Every entry in this file is a machine-learned estimate of what the listed functional would return, not a calculated or measured result. Some random noise has been added.

Within the surrogate HSE06 approximation, the binding energy (positive if they attract) (between neutral defects) for a nearest-neighbor V_{Si}–Feᵢ pair in 3C-silicon carbide (F-43m) takes the value about 7.9 eV.
Surrogate HSE06 puts the incremental binding energy (separate cluster and interstitial minus the combined complex, all neutral) for the defect in diamond-cubic germanium (Fd3̄m, No. 227) made by adding the Al_i defect to the Be3V complex at about 3.15 eV.
[surrogate r2SCAN+rVV10] The relaxed work of adhesion for the In (101)/VN (001) (rock salt type) junction incorporating Mg at 1/2 monolayer coverage (remark: this method has passed no lab check, and failed one on pairs that react) is about 1.3 J/m².
For reference, the surrogate r2SCAN+rVV10 relaxed adhesion energy (work per area to split the interface, minimized over which surface keeps the impurity) for Au (001)/Ta2B (101) (CuAl2 type) with 6.1 atoms of H per square nanometre between film and substrate (remark: this method has passed no lab check, and failed one on pairs that react) is 2.94 J/m².
At the surrogate HSE06 level, the complex binding energy for neutral pair from neutral constituents (positive = bound) for H on S's site next to Sc on Zn's site in zinc-blende ZnS (F-43m) is 1.68 eV.
For an interstitial Zr atom at the interface of Si (111) with an overlayer of ZrIr3 (remark: an idealized interface), we find the surrogate r²SCAN interfacial segregation energy (energy at the preferred interface site, taking the semiconductor interior as zero) to be -2.9 eV.
Applied to the CaGe/Ge (110) heterointerface hosting substitutional Sn on the Ge site (remark: an idealized interface), surrogate r²SCAN gives the energy of segregation (dopant at the optimal interface site minus dopant in the semiconductor) as -0.2 eV.
Here the pair binding energy (neutral defects, positive = bound) for a complex of an Y substitutional and a Sr substitutional (Y$_\text{Ge}$–Sr$_\text{Ge}$) in diamond-cubic germanium (Fd$\bar{3}$m) is given by surrogate HSE06 as 2.29 eV.
For reference, the surrogate HSE06 binding energy (positive if they attract) (between neutral defects) for the complex formed by a missing fluorine atom and a vanadium-on-calcium substitution in fluorite calcium fluoride is about -0.2 eV.
